Estimates for ideal, clean interfaces

We ran estimated r2SCAN+rVV10 on Ti₃AlN(100) deposited on Gd₂BiO₂(001) and found that its ideal work of separation is 2.23 J m-2.

When Cmcm ZrSi2(010) on Pna21 CdP2(100) is calculated with estimated r2SCAN+rVV10 (remark: this method failed a lab check: work of separation), the ideal work of separation is 1.72 J m-2.

When Ta-terminated Ta₂B(001) (CuAl2 structure) covered by K(110) is calculated with estimated r2SCAN+rVV10 (remark: this method has passed no lab check, and failed one on pairs that react), the ideal work of separation is 1.14 J m-2.

We ran estimated r2SCAN+rVV10 on TiGe₂(111) deposited on Cu₂SiS₃(010) (remark: this method failed a lab check: work of separation) and found that its ideal work of separation is 1.05 J m-2.